# Values estimated by a neural network for real and hypothetical materials (not calculations)

Compound & Method & Remark & E_c(second layer) - E_c(first layer) [eV] \\
\hline
β-(AlxGa1−x)2O3 (x = 0.375)/β-AlInxGa1−xO3 (x = 0.5) heterojunction on β-Al0.5Ga1.5O3(001) & an ML model of a dielectric-dependent hybrid + SOC & this method failed a lab check & -0.56 \\
BaxCa1−xSnO3 (x = 0.5)/YScO3 heterojunction on La0.5Y0.5ScO3(001) & an ML model of a dielectric-dependent hybrid + SOC & this method failed a lab check & 3.28 \\
BaSnO3/CaHfxTi1−xO3 (x = 0.75) heterojunction on LaSc0.5In0.5O3(001) & an ML model of a dielectric-dependent hybrid + SOC & this method failed a lab check & 1.96 \\
PbTiO3/Sr0.5Ca0.5Zr0.75Ti0.25O3 heterojunction on KTaO3(001) & an ML model of a dielectric-dependent hybrid + SOC & this method failed a lab check & 1.06 \\
LaAlxY1−xO3 (x = 0.75)/KTaxNb1−xO3 (x = 0.5) heterojunction on LaScO3(001) & an ML model of a dielectric-dependent hybrid + SOC & this method failed a lab check & -2.82 \\
BaSnxGe1−xO3 (x = 0.5)/CaHfO3 heterojunction on LaAl0.5In0.5O3(001) & an ML model of a dielectric-dependent hybrid + SOC & this method failed a lab check & 3.95 \\
La0.5Bi0.5Ga0.25Sc0.75O3/SrxPb1−xHfO3 (x = 0.5) heterojunction on K0.5Ag0.5Ta0.75Sb0.25O3(001) & an ML model of a dielectric-dependent hybrid + SOC & this method failed a lab check & 0.12 \\
β-(AlxGa1−x)2O3 (x = 0.25)/β-AlInxGa1−xO3 (x = 0.5) heterojunction on β-AlIn0.25Ga0.75O3(001) & an ML model of a dielectric-dependent hybrid + SOC & this method failed a lab check & -0.27 \\
LaScO3/KTaO3 heterojunction on NaNbO3(001) & an ML model of a dielectric-dependent hybrid + SOC & this method failed a lab check & -2.72 \\
CaSnO3/SrxPb1−xSnO3 (x = 0.5) heterojunction on PbSnO3(001) & an ML model of a dielectric-dependent hybrid + SOC & this method failed a lab check & -0.11 \\
AgTaO3/LaAl0.5Sc0.5O3 on KTa0.5Nb0.5O3(001) & an ML model of a dielectric-dependent hybrid + SOC & this method failed a lab check & 2.44 \\
β-Al0.25In0.5Ga1.25O3/β-(AlxGa1−x)2O3 (x = 0.375) heterojunction on β-Al0.25In0.5Ga1.25O3(010) & an ML model of a dielectric-dependent hybrid + SOC & this method failed a lab check & 0.85 \\
NaNbO3/BiLuO3 heterojunction on BaTiO3(001) & an ML model of a dielectric-dependent hybrid + SOC & this method failed a lab check & 1.43 \\
Sr0.5Pb0.5Zr0.75Hf0.25O3/BaTiO3 heterojunction on Ba0.5Sr0.5TiO3(001) & an ML model of a dielectric-dependent hybrid + SOC & this method failed a lab check & -1.38 \\
CaGeO3/KxNa1−xTaO3 (x = 0.5) heterojunction on La0.5Y0.5Ga0.25Sc0.75O3(001) & an ML model of a dielectric-dependent hybrid + SOC & this method failed a lab check & 0.25 \\
Ba0.5Sr0.5HfO3/La0.5Bi0.5In0.5Y0.5O3 on SrTiO3(001) & an ML model of a dielectric-dependent hybrid + SOC & this method failed a lab check & -0.61 \\
β-Al0.5In0.25Ga1.25O3/β-AlInxGa1−xO3 (x = 0.25) heterojunction on β-Al0.75In0.5Ga0.75O3(001) & an ML model of a dielectric-dependent hybrid + SOC & this method failed a lab check & 0.31 \\
β-Al1.25In0.25Ga0.5O3/β-Al0.75In0.5Ga0.75O3 heterojunction on β-Al1.25Ga0.75O3(−201) & an ML model of a dielectric-dependent hybrid + SOC & this method failed a lab check & -0.66 \\
β-Al0.75In0.5Ga0.75O3/β-Al0.25In0.25Ga1.5O3 heterojunction on β-Ga2O3(010) & an ML model of a dielectric-dependent hybrid + SOC & this method failed a lab check & 0.03 \\
β-Al0.75In0.5Ga0.75O3/β-Al0.75In0.25GaO3 on β-Al0.5Ga1.5O3(−201) & an ML model of a dielectric-dependent hybrid + SOC & this method failed a lab check & 0.36 \\
BaTiO3/LaAl0.5Sc0.5O3 on KTa0.5Sb0.5O3(001) & an ML model of a dielectric-dependent hybrid + SOC & this method failed a lab check & 2.83 \\
LaScO3/CaTiO3 heterojunction on La0.5Y0.5ScO3(001) & an ML model of a dielectric-dependent hybrid + SOC & this method failed a lab check & -2.41 \\
SrSnO3/Y0.5Bi0.5Sc0.25In0.75O3 heterojunction on CaTiO3(001) & an ML model of a dielectric-dependent hybrid + SOC & this method failed a lab check & 1.18 \\
AgTaxNb1−xO3 (x = 0.25)/AgTaxNb1−xO3 (x = 0.5) heterojunction on SrSnO3(001) & an ML model of a dielectric-dependent hybrid + SOC & this method failed a lab check & 0.22 \\
β-Al0.5Ga1.5O3/β-In0.5Ga1.5O3 on β-Al0.5In0.25Ga1.25O3(−201) & an ML model of a dielectric-dependent hybrid + SOC & this method failed a lab check & -0.46 \\
KNb0.5Sb0.5O3/PbHfO3 on LaScO3(001) & an ML model of a dielectric-dependent hybrid + SOC & this method failed a lab check & 0.27 \\
LaScO3/RbSbO3 heterojunction on LaScO3(001) & an ML model of a dielectric-dependent hybrid + SOC & this method failed a lab check & -4.04 \\
SrSnO3/LaxY1−xScO3 (x = 0.5) heterojunction on SrTiO3(001) & an ML model of a dielectric-dependent hybrid + SOC & this method failed a lab check & 2.53 \\
LaLuO3/Sr0.5Ca0.5Zr0.75Ti0.25O3 on KNbO3(001) & an ML model of a dielectric-dependent hybrid + SOC & this method failed a lab check & -2.51 \\
β-(AlxGa1−x)2O3 (x = 0.625)/β-AlxIn1−xGaO3 (x = 0.75) heterojunction on β-AlGaO3(010) & an ML model of a dielectric-dependent hybrid + SOC & this method failed a lab check & -0.89 \\
LaLuO3/BaxCa1−xSnO3 (x = 0.5) heterojunction on Ca0.5Pb0.5HfO3(001) & an ML model of a dielectric-dependent hybrid + SOC & this method failed a lab check & -3.75 \\
BiYO3/BaZr0.5Sn0.5O3 on LSAT(001) & an ML model of a dielectric-dependent hybrid + SOC & this method failed a lab check & 1.39 \\